Estimates, from a fitted model

# ML-estimated enthalpy of formation [eV/atom]; ML-estimated linear thermal expansion coefficient [10⁻⁶ K⁻¹]; ML-estimated Debye temperature [K]; ML-estimated polycrystalline bulk modulus [GPa]; ML-estimated volume per atom [Å³ per atom]
Y-Ce compound YCe3 is -0.08, 7.3, 140, 23, 33.7
CeCoO3 (cerium cobalt oxide) is -2.71, 10, 405, 160, 11.81
Ru2Ge (ruthenium germanide) is -0.12, 10, 360, 240, 13.87
lead tetrabromide is -0.56, 32, 102, 11, 36.1
In3Ga5O12 is -2.13, 6.7, 504, 190, 11.25
germanium dichloride is -0.91, 28, 184, 19, 26.0
PBr4 is -0.44, 35, 114, 9, 33.3
Ta2P (tantalum phosphide) is -0.76, 7.9, 351, 230, 15.58